# Learned estimates of DFT results for known or invented materials

When NaBaSb [P-62m] is calculated with ML-r²SCAN+rVV10 shifted to the HSE06 gap, the birefringence at 589 nm is 0.141. We ran ML-r²SCAN shifted to the HSE06 gap on InRuSbO₆ [P4₂nm] and found that its birefringence at 589 nm is 0.228. When NaHf₃ReF₂₀ [R3m] is calculated with ML-r²SCAN shifted to the HSE06 gap, the birefringence at 589 nm is 0.0163. We ran ML-r²SCAN+rVV10 shifted to the HSE06 gap on ZrTi₃GeS₁₀ [Pmm2] and found that its birefringence at 589 nm is 0.79. When C₁₆H₆Cl₂O₄ [P2₁/c] is calculated with ML-r²SCAN+rVV10 shifted to the HSE06 gap, the birefringence at 589 nm is 0.79. We ran an ML model of an independent-particle absorption spectrum (r²SCAN, shifted to HSE06's gap) on BiNbO4 [C2/c] and found that its birefringence at 589 nm is 0.168. We ran ML-r²SCAN shifted to the HSE06 gap + SOC on LiTiNbO5 [I4/m] and found that its birefringence at 589 nm is 0.085. We ran ML-r²SCAN+rVV10 shifted to the HSE06 gap on C₁₀H₁₈CoB₂O₈ [P2₁/c] and found that its birefringence at 589 nm is 0.093. When ScSbO4 [C2/c] is calculated with ML-r²SCAN shifted to the HSE06 gap, the birefringence at 589 nm is 0.082. When KRb₂In₃W₆O₂₄ [P1̄] is calculated with ML-r²SCAN shifted to the HSE06 gap, the birefringence at 589 nm is 0.038. We ran ML-r²SCAN+rVV10 shifted to the HSE06 gap on Zr₂TaGe₆RhI₆ [P1] and found that its birefringence at 589 nm is 0.63. We ran ML-r²SCAN+U shifted to the HSE06 gap on MgRhF5 [C2/c] and found that its birefringence at 589 nm is 0.125. We ran ML-r²SCAN+rVV10 shifted to the HSE06 gap on RbAt₂ [I4/mmm] and found that its birefringence at 589 nm is 2.45. We ran ML-r²SCAN shifted to the HSE06 gap on LiBe11Zn2RhS14 [C2] and found that its birefringence at 589 nm is 0.26. When NaF3 [R-3c] is calculated with ML-r²SCAN shifted to the HSE06 gap, the birefringence at 589 nm is 0.75. We ran ML-r²SCAN+U+rVV10 shifted to the HSE06 gap on LiVMoF₆ [C2/m] and found that its birefringence at 589 nm is 0.038. When Tl10Sn3IBr15 [P21/m] is calculated with ML-r²SCAN shifted to the HSE06 gap + SOC, the birefringence at 589 nm is 0.063. We ran ML-r²SCAN shifted to the HSE06 gap + SOC on Li₃Na₂I₅ [C2/m] and found that its birefringence at 589 nm is 0.0053. When NaErTiO₄ [P4/nmm] is calculated with ML-r²SCAN shifted to the HSE06 gap, the birefringence at 589 nm is 0.050. When Sr₄BiSbO [P1̄] is calculated with ML-r²SCAN+rVV10 shifted to the HSE06 gap, the birefringence at 589 nm is 0.27. We ran ML-r²SCAN shifted to the HSE06 gap + SOC on Cs2TlCa2Cl7 [I4/mmm] and found that its birefringence at 589 nm is 0.0070. When Mn₃Ru(AsO₄)₄ [Pm] is calculated with ML-r²SCAN+U shifted to the HSE06 gap, the birefringence at 589 nm is 0.35. When Sr₄Hf₃Si₃Pb₂O₁₈ [P1̄] is calculated with ML-r²SCAN shifted to the HSE06 gap + SOC, the birefringence at 589 nm is 0.031. When BaBAlO₄ [Imma] is calculated with ML-r²SCAN shifted to the HSE06 gap, the birefringence at 589 nm is 0.0207. When Cs2NaTlBr4 [P2/m] is calculated with ML-r²SCAN+rVV10 shifted to the HSE06 gap, the birefringence at 589 nm is 0.028. When RbSb(VO₄)₂ [P3̄] is calculated with ML-r²SCAN shifted to the HSE06 gap, the birefringence at 589 nm is 0.039. When Na3La2Ce4Ag3S12 [I-4] is calculated with ML-r²SCAN+rVV10 shifted to the HSE06 gap, the birefringence at 589 nm is 0.047. When RhNb₃O₁₀ [I4̄] is calculated with ML-r²SCAN shifted to the HSE06 gap, the birefringence at 589 nm is 0.63. When RbSn₃Sb₃ [Pnma] is calculated with ML-r²SCAN+rVV10 shifted to the HSE06 gap, the birefringence at 589 nm is 0.89. We ran ML-r²SCAN+rVV10 shifted to the HSE06 gap on Si2Te2Br [P-1] and found that its birefringence at 589 nm is 0.40. We ran ML-r²SCAN shifted to the HSE06 gap on Ga₂MnS₄ [Pnma] and found that its birefringence at 589 nm is 0.067. When KLiSeO₄ [P31c] is calculated with ML-r²SCAN shifted to the HSE06 gap, the birefringence at 589 nm is 0.0055.